Rough figures, taken from calculations and perturbed at random

## monoclinic hafnium(IV) oxide in P2_1/c, No. 14, Si–N complex (Si_Hf–N_i)
approximate HSE06 results
transition level (5+/3+) above Ev: 0.45 eV